Crystal & Symmetry & Case & Method & Effective mass of electrons [m_0] \\
\hline
HgGa$_2$TiO$_6$ & C2/c, no. 15 & - & ML-r2SCAN meta-GGA & 0.56 \\
Y2CS & R3m & - & ML-r2SCAN meta-GGA & 0.31 \\
ThSiPO$_2$N$_3$ & P2$_1$/c, no. 14 & - & ML-r2SCAN meta-GGA & 5.4 \\
CuAl$_3$O$_2$N$_2$ & P-3m1, no. 164 & - & ML-r2SCAN+rVV10 & 0.58 \\
Ba4MnBi4 & P-1 & - & ML-r2SCAN meta-GGA & 1.12 \\
C$_{20}$H$_{22}$Si$_2$NiO$_{10}$Cr$_2$ & P-1, no. 2 & - & ML-r2SCAN+rVV10 & 17.6 \\
BaSr(CN$_2$)Cl$_2$ & Cm, no. 8 & - & ML-r2SCAN+rVV10 & 0.59 \\
LiPSeS$_2$ & C2/m, no. 12 & - & ML-r2SCAN meta-GGA & 0.91 \\
AgScF4 & P21/c & - & ML-r2SCAN meta-GGA & 0.69 \\
CrNiMo2O6 & R3 & - & ML-r2SCAN+U & 6.7 \\
Dy4Bi4O11F2 & C2/c & - & ML-r2SCAN meta-GGA & 0.78 \\
CdZnSb$_4$ & P2$_1$2$_1$2$_1$, no. 19 & - & ML-r2SCAN+rVV10 & 0.167 \\
Cd$_3$In$_3$Sb$_2$PSe$_3$ & Cm, no. 8 & carriers: electrons & ML-HSE06 with spin-orbit coupling where it matters, over all directions & 0.078 \\
BaTb$_2$NiO$_5$ & P4/mbm, no. 127 & - & ML-r2SCAN meta-GGA & 1.50 \\
Tm$_4$GeAs$_2$Br$_6$Cl$_4$ & P2$_1$, no. 4 & - & ML-r2SCAN+rVV10 & 0.84 \\
BiTaO$_4$ & I4$_1$/a, no. 88 & - & ML-r2SCAN meta-GGA & 1.32 \\
CaNiO3 & P6322 & - & ML-r2SCAN meta-GGA & 3.9 \\
Bi$_2$FeO$_5$ & C2/c, no. 15 & - & ML-r2SCAN+U & 1.31 \\
ScTiHg3O3F7 & R-3m & - & ML-r2SCAN+rVV10 & 0.52 \\
NiAl2O3(O2) & P21/c & - & ML-r2SCAN+U & 2.64 \\
CuAuVO$_5$ & Cmme, no. 67 & - & ML-r2SCAN+U & 3.7 \\
C$_{10}$H$_{18}$N$_2$O$_3$ & Immm, no. 71 & - & ML-r2SCAN+rVV10 & 5.8 \\
NaTaP$_2$S$_7$ & P2$_1$/c, no. 14 & - & ML-r2SCAN+U & 4.5 \\
C$_{12}$H$_6$N$_{18}$ORb$_2$ & C2/c, no. 15 & - & ML-r2SCAN meta-GGA & 16.1 \\